Surrogate-model predictions

According to ML-HSE06, the potassium–lithium complex (K_{Ge}–Li_{i}) in rutile germania has a binding energy (positive means attraction) for (K_{Ge}-Li_{i})[−] formed from K_{Ge}[2−] + Li_{i}[+] of 1.35 eV.
At the surrogate HSE06 level, Mo migration by the interstitial mechanism in Y3Al5O12 [Ia-3d] (garnet, charge +2) shows a migration barrier of 1.17 eV.
At the ML-HSE06 level, Hf on Ga's site next to Na on Ga's site in beta-Ga2O3 [C2/m] (remark: shallow levels aren't counted) shows a (+/0) thermodynamic transition level above the valence band edge of 0.76 eV.
According to surrogate HSE06, the gallium–vacancy complex (Ga_{Zr}–V_{Si}) in zircon-type ZrSiO4 (remark: shallow levels aren't counted) has a (+/0) thermodynamic transition level below the conduction band edge of 5.92 eV.